Estimates, from a fitted model

# ML-estimated isotropic shear modulus [GPa]; ML-estimated thermal conductivity [W/(m K)]; ML-estimated formation enthalpy [eV/atom]; ML-estimated melting point [K]; ML-estimated volume per atom [Å³]
CeCr11Sn = 77 4.98 -0.02 1685 14.18
NbSbRu2O8 = 100 7.2 -1.74 1656 11.06
Fe2.925Ca0.081Mg0.069Al1.4Cr0.5Si3O12 (Ia-3d) = 90 3.49 -2.67 1689 9.83
FS2V2 = 44 4.71 -1.68 1585 14.95
CoNiCe (Fm-3m, cubic) = 33 4.54 -0.34 1131 15.89
Ni2Ga0.2Ge0.8S3 = 37 2.55 -0.51 1136 16.55
AuZr2C = 67 18.2 -0.81 2121 16.65
Cs0.87Li0.13Ru4O8 = 49 3.50 -1.25 1498 12.51
MgHfO3 = 100 7.2 -3.55 2440 11.13
Ga12Zn2Y15P19 = 45 3.74 -1.14 1526 21.4
Ga4Se3Te = 18 7.7 -0.75 1175 25.7
CaGd2B4O10 (P21/c, monoclinic) = 63 3.56 -3.24 1614 10.65
IrV3Nb4 = 72 22.5 -0.23 2083 15.93
AlSiC4N6 = 26 12.9 -0.21 975 15.34
PbNiS2O6 = 28 1.80 -1.36 1042 13.21
Zr1.2Pt1.8In1.1Os1.8 = 79 8.5 -0.55 1995 16.90
SrH2O2 = 20 8.1 -2.01 1016 11.96
Cd0.25Ba0.75F2 = 27 1.76 -3.71 1413 17.39
LiSmSi (P-62m) = 48 2.86 -0.63 1581 20.9
Li2Ca4Co4Sn5 = 33 6.3 -0.44 1185 20.8
WMoC = 160 21.7 -0.11 2712 12.23
FeKH3Ge3O6 = 18 1.47 -1.34 746 14.13
CoK2CsH5F10 = 11 1.13 -2.27 586 13.72
LiTaIn2O6 = 70 4.46 -2.39 1944 11.63